# A fitted model's guesses for real and hypothetical materials (not simulated directly)

RbBaFeF6 [Imma] by ML-r²SCAN -> electron density of states mass 33 m_e
orthorhombic Sc2AuSe [Cmcm, No. 63] by ML-r²SCAN -> permittivity at 633 nm (ε2) 9.3
orthorhombic Ag5Mo3Pd5W3 [Cmmm, No. 65] by ML-r²SCAN -> resistivity times mean free path along best axis 9.3 ×10⁻¹⁶ Ω m²
monoclinic Bi5Ga2 [C2/c, No. 15] by ML-r²SCAN -> interband ε2 (1.25 eV) 53.7